Machine-learning estimates, not calculations

compound  symmetry  system  method  remark  result
wurtzite GaN  -  complex of a Be_i interstitial and a Ni_i interstitial  ML-estimated HSE06  shallow levels aren't counted  depth of the +4/+3 level below the CBM 3.14 eV
α-Al2O3  -  nearest-neighbor pair of an Y_Al substitution and P in place of one Al atom  ML-HSE06  shallow levels aren't counted  distance of the 0/-2 level below the conduction band 2.07 eV
B4 ZnO  -  nearest-neighbor pair of a Ni_i interstitial and silicon substituting for zinc  estimated HSE06  shallow levels aren't counted  distance of the +3/+2 level below the conduction band 1.37 eV
monoclinic ZrO2  -  Al on the Zr sublattice as a nearest neighbour of a single As atom replacing O  ML-predicted HSE06  shallow levels aren't counted  distance of the +2/0 level below the conduction band 2.43 eV
HfO2  Pca21  nearest-neighbor pair of interstitial O and La on the Hf site  ML-HSE06  shallow levels aren't counted  transition level below conduction band (-1/-3) 3.66 eV
Hf0.5Zr0.5O2 in hafnia's polar orthorhombic form, with Hf and Zr in alternate (001) planes  -  one As atom in place of a host Hf atom directly beside a single Ga atom replacing Hf  ML-estimated HSE06  shallow levels aren't counted  ε(+1/0) measured down from the conduction band edge 4.83 eV
4H-SiC  -  nearest-neighbor pair of substitutional tantalum on the carbon sublattice and scandium at a silicon site  ML-predicted HSE06  shallow levels aren't counted  ε(+1/0) measured down from the conduction band edge 2.16 eV
cubic diamond (C)  -  nearest-neighbour configuration of one In atom in place of a host C atom and the Ga-on-C substitution  ML-estimated HSE06  shallow levels aren't counted  energy of the 0/-1 transition below the conduction band bottom 1.52 eV
zircon, ZrSiO4  -  nearest-neighbor pair of a vacant Zr site and Be on the Zr site  ML-estimated HSE06  shallow levels aren't counted  transition level below conduction band (-3/-4) 4.21 eV
wurtzite AlN  -  1NN complex of Be on the Al sublattice with the Re-on-Al substitution  surrogate HSE06  shallow levels aren't counted  0/-1 transition level relative to the CBM (downward) 1.76 eV
rhombohedral LaAlO3  -  boron at a lanthanum site paired with molybdenum on the lanthanum site  ML-predicted HSE06  shallow levels aren't counted  transition level below conduction band (-2/-3) 0.68 eV
hexagonal La2O3  -  Nb on La's site next to a vacancy of O  estimated HSE06  shallow levels aren't counted  energy of the +3/+2 transition below the conduction band bottom 1.69 eV
tetragonal SrTiO3  -  Al_Ti substitution paired with substitutional Li on the Sr sublattice  ML-predicted HSE06  shallow levels aren't counted  ε(0/-2) measured down from the conduction band edge 2.77 eV
C-type Sc2O3  -  one Lu atom in place of a host Sc atom paired with Ge occupying one Sc site at nearest-neighbour distance  estimated HSE06  shallow levels aren't counted  distance of the +2/+1 level below the conduction band 5.52 eV
bixbyite In2O3  -  interstitial Li next to interstitial N  ML-HSE06  shallow levels aren't counted  transition level below conduction band (+3/+2) 1.7 eV
bulk hexagonal BN  -  Sb-on-B substitution paired with substitutional S on the N site at nearest-neighbour distance  surrogate HSE06  shallow levels aren't counted  transition level below conduction band (+1/0) 2.13 eV
monoclinic Ga2O3  -  Ge in place of one Ga atom paired with Se on the O site  ML-estimated HSE06  shallow levels aren't counted  energy of the +3/+1 transition below the conduction band bottom 3.21 eV
InGaZnO4  P2/m  1NN complex of Sc on the In sublattice with the Y-on-Ga substitution, an ordered alloy  ML-predicted HSE06  shallow levels aren't counted  transition level below conduction band (+1/0) 2.83 eV
bixbyite Y2O3  -  B on Y's site next to Zr on Y's site  ML-HSE06  shallow levels aren't counted  ε(-1/-2) measured down from the conduction band edge 0.21 eV
zinc-blende ZnTe  -  nearest-neighbor pair of a F interstitial and the Zn vacancy  ML-predicted HSE06  shallow levels aren't counted  distance of the 0/-1 level below the conduction band 1.99 eV
2H-WSe2  P63/mmc  C substituting for W next to Hf substituting for W  ML-estimated HSE06  shallow levels aren't counted  -2/-3 thermodynamic level below the CBM 0.01 eV